Estimates, from a fitted model

Columns: ML-estimated band gap [electron-volts]; ML-estimated highest optical phonon frequency [meV]
Ba0.1Sr0.9MnO3: 2.43 78
Pm1.96Sc0.04O3: 4.97 70
As1 Br1 Cd3 Se4: 2.18 33
Ag4 In2 S8 Si1 Sr1: 2.16 64
Se4 Tl2 W1 (I-42m): 1.40 38
Ca0.04Zn0.96O: 3.28 70
CsPPb0.25Si0.75O4: 4.73 150
NiMoS4: 0.78 60